Machine-learning estimates, not calculations

Calculations on a pair made of vanadium at an interstitial site and antimony substituting for silicon in low quartz (SiO2) with ML-predicted HSE06 (remark: shallow levels aren't counted) yield a (-1/0) acceptor level above the valence band of 6.52 eV.

Calculations on the zirconium–copper complex (Zr_Si–Cu_Si) in sinoite (Si2N2O) with estimated HSE06 (remark: shallow levels aren't counted) yield a (-2/-1) double acceptor level above the valence band of 2.67 eV.

Calculations on a pair made of vanadium at an interstitial site and a calcium self-interstitial in CaF2 (Fm-3m, No. 225) with ML-estimated HSE06 (remark: shallow levels aren't counted) yield a (-1/0) acceptor level above the valence band of 9.4 eV.

Calculations on the iron–fluorine complex (Fe_i–F_Ge) in diamond-cubic Ge (Fd-3m, No. 227) with surrogate HSE06 (remark: shallow levels aren't counted) yield a (0/+1) donor level above the valence band of 0.41 eV.

With estimated HSE06, we obtain for the iron–magnesium complex (Fe_i–Mg_Hf) in ZrHfO4 (Pc, No. 7) (alloy in an ordered configuration) (remark: shallow levels aren't counted) a (0/+1) donor level above the valence band of 2.45 eV.

With ML-predicted HSE06, we obtain for Mg on Al's site next to interstitial Ni in θ-Al2O3 (C2/m) (remark: shallow levels aren't counted) a (0/+1) donor level above the valence band of 2.83 eV.

With estimated HSE06, we obtain for Br on Te's site next to Cl on Te's site in zinc-blende CdTe (F-43m) (remark: shallow levels aren't counted) a (0/+2) transition level above the valence band of 1.41 eV.

With surrogate HSE06, we obtain for the vacancy–indium complex (V_Ge–In_Ge) in alpha-quartz GeO2 (P3121, No. 152) (remark: shallow levels aren't counted) a (-1/0) acceptor level above the valence band of 1.91 eV.

Calculations on Mn on Ga's site next to Y on Ga's site in wurtzite GaN (P63mc) with surrogate HSE06 (remark: shallow levels aren't counted) yield a (+1/+2) double donor level above the valence band of 0.39 eV.

Calculations on the scandium–sodium complex (Sc_La–Na_La) in rhombohedral AlLaO3 (R-3c, No. 167) with ML-predicted HSE06 (remark: shallow levels aren't counted) yield a (-1/0) acceptor level above the valence band of 0.57 eV.

With surrogate HSE06, we obtain for C on O's site next to Fe on La's site in hexagonal La2O3 (P-3m1) (remark: shallow levels aren't counted) a (0/+1) donor level above the valence band of 3.45 eV.

Calculations on the antimony–rhenium complex (Sb_Ga–Re_Ga) in zinc-blende GaAs with surrogate HSE06 (remark: shallow levels aren't counted) yield a (+1/+2) double donor level above the valence band of 0.77 eV.

Calculations on Bi on Si's site next to interstitial H in zinc-blende SiGe (F-43m) (an ordered alloy) with estimated HSE06 (remark: shallow levels aren't counted) yield a (0/+2) transition level above the valence band of 0.02 eV.

Calculations on Mo on In's site next to Ti on In's site in zinc-blende InP (F-43m) with ML-HSE06 (remark: shallow levels aren't counted) yield a (+1/+2) double donor level above the valence band of 0.73 eV.

Calculations on the vacancy–scandium complex (V_As–Sc_Al) in cubic AlAs with estimated HSE06 (remark: shallow levels aren't counted) yield a (0/+1) donor level above the valence band of 1.17 eV.

With ML-HSE06, we obtain for Ga on In's site next to Li on In's site in bixbyite In2O3 (Ia-3) (remark: shallow levels aren't counted) a (-1/0) acceptor level above the valence band of 1.08 eV.

Calculations on Ba on Hf's site next to Mn on Hf's site in monoclinic HfO2 (P21/c) with ML-predicted HSE06 (remark: shallow levels aren't counted) yield a (-4/-3) transition level above the valence band of 3.64 eV.

Calculations on La on B's site next to Si on B's site in h-BN (P63/mmc) with surrogate HSE06 (remark: shallow levels aren't counted) yield a (-1/0) acceptor level above the valence band of 3.82 eV.

Calculations on the nickel–indium complex (Ni_i–In_Sn) in cassiterite (SnO2) with ML-estimated HSE06 (remark: shallow levels aren't counted) yield a (+1/+2) double donor level above the valence band of 0.46 eV.

With ML-HSE06, we obtain for the zinc–silver complex (Zn_Si–Ag_Si) in diamond cubic Si (Fd-3m, No. 227) (remark: shallow levels aren't counted) a (-1/0) acceptor level above the valence band of 0.42 eV.

Calculations on the carbon–silver complex (C_O–Ag_Si) in zircon (ZrSiO4) with ML-HSE06 (remark: shallow levels aren't counted) yield a (0/+1) donor level above the valence band of 3.15 eV.

With ML-predicted HSE06, we obtain for the nitrogen–strontium complex (N_i–Sr_Ga) in monoclinic Ga2O3 (remark: shallow levels aren't counted) a (+1/+2) double donor level above the valence band of 0.51 eV.

With estimated HSE06, we obtain for a pair made of a carbon self-interstitial and vanadium at a substitutional site in diamond (C) (remark: shallow levels aren't counted) a (+1/+2) double donor level above the valence band of 0.56 eV.

Calculations on the lutetium–lithium complex (Lu_Be–Li_Be) in α-BeO with ML-predicted HSE06 (remark: shallow levels aren't counted) yield a (0/+1) donor level above the valence band of 0.82 eV.

With ML-HSE06, we obtain for a vacancy of N next to a vacancy of Si in β-Si3N4 (P63/m) (remark: shallow levels aren't counted) a (-3/-2) triple acceptor level above the valence band of 2.74 eV.

With surrogate HSE06, we obtain for the lithium–zinc complex (Li_i–Zn_Sr) in tetragonal TiSrO3 (remark: shallow levels aren't counted) a (-1/+1) transition level above the valence band of 3.29 eV.

With ML-estimated HSE06, we obtain for the tungsten–iron complex (W_Zn–Fe_Ga) in ZnGaInO4 (P2/m, No. 10) (alloy in an ordered configuration) (remark: shallow levels aren't counted) a (+2/+3) triple donor level above the valence band of 1.95 eV.

Calculations on the vacancy–lanthanum complex (V_O–La_Y) in cubic Y2O3 with ML-estimated HSE06 (remark: shallow levels aren't counted) yield a (-2/-1) double acceptor level above the valence band of 5.54 eV.

Calculations on the rhenium–carbon complex (Re_Mo–C_Mo) in 2H-MoS2 with ML-HSE06 (remark: shallow levels aren't counted) yield a (-1/0) acceptor level above the valence band of 0.7 eV.

Calculations on a vacancy of Si next to interstitial K in 3C-SiC (F-43m) with estimated HSE06 (remark: shallow levels aren't counted) yield a (-1/0) acceptor level above the valence band of 1.82 eV.

Calculations on the bromine–arsenic complex (Br_O–As_Ti) in rutile (TiO2) with ML-HSE06 (remark: shallow levels aren't counted) yield a (0/+2) transition level above the valence band of 2.73 eV.

Calculations on interstitial F next to interstitial Mn in wurtzite ZnO (P63mc) with ML-HSE06 (remark: shallow levels aren't counted) yield a (+1/+2) double donor level above the valence band of 0.83 eV.